# Learned estimates of DFT results for materials that may not exist (not calculations)

Q: What does ML-r2SCAN+rVV10 give for RbLiAl₂Cl₈ (space group P-1)?
A: The enthalpy of formation is -2.01 eV/atom.

Task: estimate the ML-HSE06 + SOC result for Zn0.5625Cd0.4375Se/In0.75Al0.25As0.5P0.5 on In0.8125Al0.1875P(001) (remark: this method failed a lab check).
Answer: conduction band offset ΔE_c (positive if lower in Zn₀.₅₆₂₅Cd₀.₄₃₇₅Se) 0.17 eV